{"compound": "amorphous Hf53Zr28Sc10Al9 oxide", "method": "ML-r2SCAN with HSE06's shift", "remark": "a learned potential made the glass; this method failed a lab check", "n(633 nm)": 2.096}
{"compound": "amorphous Y45Ga36Ti13Hf6 oxide", "method": "ML-r2SCAN with HSE06's shift", "remark": "a learned potential made the glass; this method failed a lab check", "n(633 nm)": 2.004}
{"compound": "indium zinc gallium hafnium oxide glass (Zn/(In+Zn+Ga+Hf) = 0.27, Ga/(In+Zn+Ga+Hf) = 0.27, Hf/(In+Zn+Ga+Hf) = 0.16)", "method": "ML-r2SCAN with HSE06's shift", "remark": "a learned potential made the glass; this method failed a lab check", "n(633 nm)": 2.017}
{"compound": "hafnium aluminum scandium oxide glass (Al/(Hf+Al+Sc) = 0.2, Sc/(Hf+Al+Sc) = 0.12)", "method": "ML-r2SCAN with HSE06's shift", "remark": "a learned potential made the glass; this method failed a lab check", "n(633 nm)": 2.028}
{"compound": "zirconium titanium bismuth oxide glass (Ti/(Zr+Ti+Bi) = 0.34, Bi/(Zr+Ti+Bi) = 0.18)", "method": "ML-r2SCAN with HSE06's shift", "remark": "a learned potential made the glass; this method failed a lab check", "n(633 nm)": 2.312}
{"compound": "titanium zirconium silicon oxide glass (Ti0.56Zr0.29Si0.15O2)", "method": "ML-r2SCAN with HSE06's shift", "remark": "a learned potential made the glass; this method failed a lab check", "n(633 nm)": 2.197}
{"compound": "zinc gallium germanium oxide glass (Ga/(Zn+Ga+Ge) = 0.43, Ge/(Zn+Ga+Ge) = 0.08)", "method": "ML-r2SCAN with HSE06's shift", "remark": "a learned potential made the glass; this method failed a lab check", "n(633 nm)": 1.926}
{"compound": "silicon aluminum oxide glass (Si0.88Al0.12O1.94)", "method": "ML-r2SCAN with HSE06's shift", "remark": "a learned potential made the glass; this method failed a lab check", "n(633 nm)": 1.475}
{"compound": "tin zinc magnesium indium oxide glass (Zn/(Sn+Zn+Mg+In) = 0.24, Mg/(Sn+Zn+Mg+In) = 0.14, In/(Sn+Zn+Mg+In) = 0.13)", "method": "ML-r2SCAN with HSE06's shift", "remark": "a learned potential made the glass; this method failed a lab check", "n(633 nm)": 2.037}
{"compound": "amorphous Hf57Si29Mo14 oxide", "method": "ML-r2SCAN with HSE06's shift", "remark": "a learned potential made the glass; this method failed a lab check", "n(633 nm)": 1.903}
{"compound": "silicon aluminum titanium oxide glass (Al/(Si+Al+Ti) = 0.22, Ti/(Si+Al+Ti) = 0.1)", "method": "ML-r2SCAN with HSE06's shift", "remark": "a learned potential made the glass; this method failed a lab check", "n(633 nm)": 1.561}
{"compound": "AlZrLaON glass (18.7 at.% Al, 14.9 at.% Zr, 7.9 at.% La, 36.3 at.% O and 22.2 at.% N)", "method": "ML-r2SCAN with HSE06's shift", "remark": "a learned potential made the glass; this method failed a lab check", "n(633 nm)": 2.201}